Surrogate-model predictions (not simulated directly):

We ran ML-r2SCAN on RbNbO₃ (Cc, no. 9) and found that its estimated energy gap is 3.16 eV. When Ta3NbRu (C2/m) is calculated with ML-r2SCAN, the estimated energy gap is 0.00 eV.